Predictions of a model fitted to DFT for real and hypothetical materials (not simulated directly)

ML-r2SCAN+U run on Zn3CoAl8O16 (P3) (remark: without LO-TO splitting) finished: highest zone-center phonon frequency = 771 cm-1